Calculated results with some random noise added

approximate HSE06 run on monoclinic HfO₂, In_Hf-S_O (remark: a level of In_Hf–S_O may be missing) finished: complex binding energy (positive = bound) for (In_Hf-S_O)¹⁺ formed from In_Hf¹⁻ + S_O²⁺ = 1.08 eV